Estimates for ideal, clean interfaces

## Ta(100) [Im-3m] deposited on IrGe4(10-10) [P3_121]
ML-estimated r²SCAN+rVV10 results
work of separation: 3.89 J/m^2

## TiN(001) on InTaO4(−111) (wolframite structure)
ML-estimated r²SCAN+rVV10 results
remark: this method failed a lab check: a work of adhesion's change between two substrates
work of separation: 1.51 J/m^2

## Pm-3m PrCd(100) on P41212 MgAs4(101)
ML-estimated r²SCAN+rVV10 results
remark: this method failed a lab check: work of separation
work of separation: 2.79 J/m^2

## AgMg(110) on LaInO3(100) (orthorhombic perovskite structure)
ML-estimated r²SCAN+rVV10 results
remark: this method failed a lab check: a work of adhesion's change between two substrates
work of separation: 1.64 J/m^2

## CaBr2(100) [Pnnm] deposited on HfSiO4(101) [I4_1/amd]
ML-estimated r²SCAN+rVV10 results
work of separation: 0.87 J/m^2

## Nb2Se(001) [C2/m] deposited on RbNdS2(0001) [R-3m]
ML-estimated r²SCAN+rVV10 results
remark: this method failed a lab check: work of separation
work of separation: 0.27 J/m^2

## P4/mmm MnAl(001) on P6/mmm LaCu2(0001)
ML-estimated r²SCAN+rVV10 results
work of separation: 2.98 J/m^2

## Pnma GdGaO3(001) on F-43m YNiSb(110)
ML-estimated r²SCAN+rVV10 results
work of separation: 1.38 J/m^2

## Nd2O2Se(0001) [P-3m1] deposited on ZnGeP2(110) [I-42d]
ML-estimated r²SCAN+rVV10 results
work of separation: 0.79 J/m^2

## Pm-3m YZn(111) on Pa-3 PdAs2(111)
ML-estimated r²SCAN+rVV10 results
work of separation: 3.74 J/m^2

## Cmcm ScGe2(010) on P-3m1 AgScSe2(10-12)
ML-estimated r²SCAN+rVV10 results
remark: this method failed a lab check: work of separation
work of separation: 1.47 J/m^2

## Cu3Au(100) [Pm-3m] deposited on MoS2(0001) [R3m]
ML-estimated r²SCAN+rVV10 results
remark: this method failed a lab check: work of separation
work of separation: 1.39 J/m^2

## Ag(001) on an α-cristobalite-type SiO2(001) substrate
ML-estimated r²SCAN+rVV10 results
remark: this method failed a lab check: a work of adhesion's change between two substrates
work of separation: 1.14 J/m^2

## RuO2(100) [P4_2/mnm] deposited on GaO2H(100) [Pnma]
ML-estimated r²SCAN+rVV10 results
remark: this method failed a lab check: work of separation
work of separation: 2.07 J/m^2

## Pt3Si(110) [C2/m] deposited on Nb6C5(11-1) [C2/m]
ML-estimated r²SCAN+rVV10 results
work of separation: 3.67 J/m^2

## KH(110) [Fm-3m] deposited on LaSF(001) [P4/nmm]
ML-estimated r²SCAN+rVV10 results
work of separation: 0.46 J/m^2